Rough figures, taken from calculations and perturbed at random.

With the approximate HSE06 hybrid DFT functional, the Eb (isolated defects minus complex) for neutral defects for a defect pair of nitrogen at the oxygen position and zirconium at the gallium position (N_O–Zr_Ga) in β-gallium oxide works out to 2.60 eV.
The approximate r2SCAN+rVV10 with HSE06 band edges result for the valence-band offset (Ba2ZrO4 minus AlSb) of I4/mmm Ba2ZrO4(001) on F-43m AlSb(110) is -2.6 eV.
What does approximate r2SCAN meta-GGA give for the interfacial segregation energy relative to bulk In0.25Ga0.75As of S replacing As at the interface between In0.25Ga0.75As and the GaAs(001) substrate (0.78×10¹⁴ per cm²)? 0.10 eV.
Based on approximate HSE06 hybrid DFT, the dopant energy in bulk Ge relative to bulk Si0.25Ge0.75 for interstitial O at the Ge/Si0.25Ge0.75(001) interface (1.59×10¹⁴ per cm²) (remark: the alloy is an ordered stand-in) is estimated at 1.88 eV.
In this work, the electron barrier height shift for the boron dopant replacing silicon at site 1 of atomic plane 1 (coordinated by 4 Si) at the interface between silicon and amorphous Ni0.50Si0.50, sample 3 at the approximate r2SCAN (VASP, relaxed, k points: 4) level is about 0.13 eV.
Result for a defect pair of substitutional tin and interstitial cobalt (Sn_Si–Co_i) in diamond cubic silicon (Fd-3m) (remark: at or just beyond a band edge in HSE06), approximate HSE06 hybrid DFT level, charge-state transition level (0/+1) under the CBM: about -0.1 eV.
The approximate r2SCAN+rVV10 result for the work of separation per unit area of triclinic Mg2V2O7(001) covered by cubic GaSb(110) is 0.3 J/m2.
The approximate r2SCAN meta-GGA data give the partitioning energy (bulk Ge minus bulk Si) for the Ge/Si(110) heterojunction with P on an interfacial Ge or Si site (1.59×10¹⁴ per cm²) as 0.17 eV.
Note that the approximate r2SCAN meta-GGA Eb (isolated defects minus complex) for O_Se[0] + V_W[-3] -> (O_Se–V_W)[-3] for O on Se's site next to a vacancy of W in 2H-WSe2 (P63/mmc) is 0.8 eV.
The solute segregation energy ΔE_seg referenced to a bulk-like site in Ge for C in place of Ge or Si at the interface of Ge on Si(001) (1.69×10¹⁴ per cm²), according to approximate r2SCAN meta-GGA, is -0.4 eV.
Evaluating the work per unit area to separate the interface without relaxation for a Pd3Ta electrode on SiO2 (remark: a learned potential made the glass) with approximate r2SCAN meta-GGA gives 0.31 J/m2.
The approximate HSE06 hybrid DFT number for the highest TS energy among impurity hops of S migration by the vacancy mechanism in SnO (P4/nmm, tetragonal, on O's site, paired with a vacancy of O, charge 0) (remark: The lowest form's or the saddle's largest moves, in the smaller cell and then in HSE06, add up to over 0.8 Å, so HSE06's value is less sure) is 0.94 eV.
